Values estimated by a neural network for known or invented materials

ML-r2SCAN+rVV10 predicts that 1L-GeS contacted by TiN(100) has an unrelaxed work of adhesion of 0.81 J m⁻². ML-r2SCAN+rVV10 gives 1L-ZrNCl contacted by Ru(112̄0) an unrelaxed work of adhesion of 0.82 J m⁻². ML-r2SCAN+rVV10 gives monolayer PtSe2 on IrTe2 an unrelaxed work of adhesion of 0.38 J m⁻². ML-r2SCAN+rVV10 predicts that 1L-PtTe₂ contacted by V(110) has an unrelaxed work of adhesion of 2.19 J m⁻². ML-r2SCAN+rVV10 gives 1L-SnSe contacted by Au(100) an unrelaxed work of adhesion of 1.02 J m⁻². ML-r2SCAN+rVV10 predicts that monolayer MoSSe (Se side down) on Sb(0001) has an unrelaxed work of adhesion of 0.24 J m⁻². ML-r2SCAN+rVV10 predicts that 1L-Bi₂Se₃ contacted by AuIn₂(111) has an unrelaxed work of adhesion of 0.50 J m⁻². ML-r2SCAN+rVV10 gives 1L-GeSe contacted by NiSi₂(110) an unrelaxed work of adhesion of 0.72 J m⁻².